Properties predicted by machine learning for possibly hypothetical materials (not simulated directly):

Crystal & Symmetry & Theory & Bulk modulus [GPa] \\
\hline
monoclinic USrCs2Se4 & P2/m, no. 10 & ML-r2SCAN+rVV10 & 33.2 \\
NbCoAu & P4/mmm & ML-r²SCAN & 178 \\
Ca2HfPtN4 & P2/m & ML-r²SCAN & 176 \\
orthorhombic AsVSe & Pbca, no. 61 & ML-r2SCAN+rVV10 & 94 \\
BaGa2As2 & P2/m & ML-r²SCAN & 51.3 \\
tetragonal Mg5PdBa & P4/mmm, no. 123 & ML-r²SCAN & 34.2 \\
triclinic LuO2 & P-1, no. 2 & ML-r2SCAN+U & 154 \\
tetragonal ZnEu2Na & P4/mmm, no. 123 & ML-r²SCAN & 19.0 \\
monoclinic Cd2ZrF8·6H2O & C2/c, no. 15 & ML-r2SCAN+rVV10 & 51.9 \\
tetragonal MoTa2N5 & I4_1/a, no. 88 & ML-r²SCAN & 271 \\
Mg3Ca5 & P-1 & ML-r²SCAN & 21.8 \\
monoclinic TlCd5Co2Se8O24 & C2, no. 5 & ML-r2SCAN+U & 53 \\
MnPd4Hf11 & P2/m & ML-r²SCAN & 132 \\
monoclinic NiCeCa2O6 & P2_1/c, no. 14 & ML-r²SCAN & 152 \\
monoclinic Sc2Ag2GeO6 & C2/m, no. 12 & ML-r²SCAN & 101 \\
tetragonal Ba9As4PdPt2 & I4/mmm, no. 139 & ML-r²SCAN & 35.9 \\
CaCuAu11 & C2/m & ML-r²SCAN & 127 \\
monoclinic Ta3Hf6Te4 & C2/m, no. 12 & ML-r²SCAN & 78 \\
tetragonal ScLiGeO4 & P4_122, no. 91 & ML-r²SCAN & 138 \\
rhombohedral RhScSr3O6 & R-3c, no. 167 & ML-r²SCAN & 125 \\
Ag2MoI4O14 & C2/c & ML-r²SCAN & 32.9 \\
rhombohedral Ta3Si & R-3m, no. 166 & ML-GGA-PBEsol & 214 \\
trigonal LaGeBr & P-3m1, no. 164 & ML-r²SCAN & 22.1 \\
triclinic Ta2Mg2YLaCa2O12 & P1, no. 1 & ML-r2SCAN+U & 157 \\
triclinic V3MgSc4O12 & P-1, no. 2 & ML-r2SCAN+U & 197 \\
trigonal Be3Cu3GeSbAu2 & P3m1, no. 156 & ML-DFT-LDA & 131 \\
tetragonal Ag7Ti3 & P4_2/mmc, no. 131 & ML-GGA-PBEsol & 125 \\
tetragonal BeFe2Ge & I4/mmm, no. 139 & ML-r²SCAN & 145 \\
tetragonal TlNb2Zr3O8 & P4_2/mnm, no. 136 & ML-r²SCAN & 168 \\
Ca2Sn3GeP4 & R-3m & ML-r²SCAN & 55 \\
triclinic La6CdO20P4 & P-1, no. 2 & ML-r²SCAN & 100 \\
YRh2Zn3 & Cmcm & ML-r2SCAN+rVV10 & 125 \\